Li (110)/KBr (001) (rock salt type)
functional: ML-r2SCAN+rVV10 with HSE06 band edges
electron injection barrier: 0.90 eV

AgInS2 (101)/ThOSe (001) heterojunction
functional: ML-r2SCAN+rVV10 with HSE06 band edges
barrier height for holes going from AgInS2 to ThOSe: 0.19 eV

Ir (100)/phosphorene monolayer junction
functional: ML-r2SCAN+rVV10 with HSE06 band edges
remark: this method failed a lab check
electron injection barrier: 0.28 eV

TlPd (space group P63/mmc, No. 194)
functional: ML-DFT-r2SCAN
ω_p: 6.55 eV

glassy 87SiO2–8.7B2O3–4.3TiO2 (mol%)
functional: ML-r2SCAN+rVV10
remark: a learned potential made the glass
formation energy E_f: -2.92 eV atom⁻¹

SiAl4 (space group I4/mmm, No. 139)
functional: ML-DFT-PBEsol
shear elastic modulus: 31.9 GPa

HgYSiO4 (space group Imma), at 300 K
functional: ML-DFT-r2SCAN
isotopically pure lattice thermal conductivity: 2.59 W/(m·K)

FeZn4La4BaN13 (space group P4/m, No. 83)
functional: ML-DFT-r2SCAN
predicted band gap: 0.00 eV

W2TeSe3 (space group R3m), (11-20) surface
functional: ML-r2SCAN+rVV10
VBM depth below vacuum: 4.94 eV

TiC (100)/arsenene monolayer junction
functional: ML-r2SCAN+rVV10
ideal work of separation (unrelaxed): 0.63 J/m²

glassy Ge31Sb69
functional: an ML model of a learned potential
density: 5.60 g/cm^3

In (101)/NaF (110) (rock salt type)
functional: ML-r2SCAN+rVV10
remark: this method failed a lab check
work of separation: 0.42 J/m²

AgLaZnSe2S (space group Cmcm, No. 63)
functional: ML-r2SCAN+rVV10
compression modulus: 54 GPa

ZnCo4Hf3 (space group R-3m, No. 166)
functional: ML-DFT-r2SCAN
ω_p: 3.27 eV

Al9Ni2Ca (space group P6/mmm, No. 191)
functional: ML-DFT-r2SCAN
predicted band gap: 0.00 eV

Y2Sr3P4 (space group Pnnm, No. 58), sulfur-for-phosphorus substitution
functional: ML-DD-RSH-CAM
remark: further charges may be stable
(0/-) charge transition level above the VBM: 1.63 eV

CsEr3Cr2O14H6 (space group R-3m, No. 166)
functional: ML-DFT-r2SCAN
optical dielectric constant: 3.28

V2Ba2O7 (space group C2/m, No. 12), 300 K
functional: ML-DFT-r2SCAN
isotopically pure lattice thermal conductivity: 1.47 W/(m·K)

melt-quenched amorphous Ta79Si14Co7
functional: ML-DFT-r2SCAN
remark: a learned potential made the glass; the modulus is about 15% above a fully relaxed glass's
E: 167 GPa

Pt3Ba2SbO12(0001) (space group R-3m, No. 166)
functional: ML-DFT-r2SCAN
specific surface energy: 0.84 J/m²

Sc2Ti2Al5Ge6C5 (space group C2/m)
functional: ML-DFT-r2SCAN
ρ(300 K): 25.2 μΩ cm

BaTa6Zn3SiPd29 (space group I4/mmm, No. 139)
functional: ML-r2SCAN, quasi-harmonic to first order
average linear CTE at 300 K (r2SCAN): 10.8 ppm/K

Ag(Zr) alloy at 650 K
functional: ML-DFT-r2SCAN
Gibbs free energy of grain boundary segregation: -0.14 eV

Zr5Sc8YRbCsN16 (space group P2/m, No. 10)
functional: ML-DFT-r2SCAN
shear elastic modulus: 104 GPa